Values estimated by a neural network for real and hypothetical materials (not first-principles results):

ML-DFT (r2SCAN) run on interface between crystalline Nb₃PdC₄ and a-Al₂O₃ (remark: a learned potential made the glass) finished: rigid work of separation = 1.0 J m-2
ML-DFT (r2SCAN) run on interface between crystalline W₃Ir and a-ZrO₂, with 7 O/nm² at the interface (remark: a learned potential made the glass) finished: rigid work of separation = 2.6 J m-2
ML-DFT (r2SCAN) run on interface between Hf₃Si and a-HfSiO₄ (remark: a learned potential made the glass) finished: rigid work of separation = 2.5 J m-2
ML-DFT (r2SCAN) run on interface between Ba₃Ta and a-Al₂O₃ (remark: a learned potential made the glass) finished: rigid work of separation = 2.4 J m-2
ML-DFT (r2SCAN) run on interface between BePt and a-ZrO₂, with 7 O/nm² at the interface (remark: a learned potential made the glass) finished: rigid work of separation = 4.2 J m-2
ML-DFT (r2SCAN) run on interface between crystalline Hf₃MoN₄ and a-Al₂O₃ (remark: a learned potential made the glass) finished: rigid work of separation = 1.1 J m-2
ML-DFT (r2SCAN) run on Os3Nb on amorphous ZrO2 (remark: a learned potential made the glass) finished: rigid work of separation = 3.0 J m-2
ML-DFT (r2SCAN) run on interface between crystalline Zr₃Tl and a-HfSiO₄ (remark: a learned potential made the glass) finished: rigid work of separation = 2.5 J m-2
ML-DFT (r2SCAN) run on interface between crystalline HfW and a-HfO₂, with 2 O/nm² at the interface (remark: a learned potential made the glass) finished: rigid work of separation = 3.7 J m-2
ML-DFT (r2SCAN) run on interface between AuGa and a-Al₂O₃, with 4.5 O/nm² at the interface (remark: a learned potential made the glass) finished: rigid work of separation = 2.6 J m-2
ML-DFT (r2SCAN) run on crystalline WC on amorphous HfSiO4 (remark: a learned potential made the glass) finished: rigid work of separation = 0.8 J m-2
ML-DFT (r2SCAN) run on W3Au on amorphous ZrO2 (remark: a learned potential made the glass) finished: rigid work of separation = 2.0 J m-2
ML-DFT (r2SCAN) run on crystalline NiZr on amorphous HfO2 with 2 O/nm² between them (remark: a learned potential made the glass) finished: rigid work of separation = 3.8 J m-2
ML-DFT (r2SCAN) run on interface between CoPt and a-HfSiO₄, with 4.5 O/nm² at the interface (remark: a learned potential made the glass) finished: rigid work of separation = 1.4 J m-2
ML-DFT (r2SCAN) run on largely disordered AlAu on amorphous Al2O3 (remark: a learned potential made the glass) finished: rigid work of separation = 1.9 J m-2
ML-DFT (r2SCAN) run on interface between crystalline WVN₂ and a-HfSiO₄ (remark: a learned potential made the glass) finished: rigid work of separation = 1.3 J m-2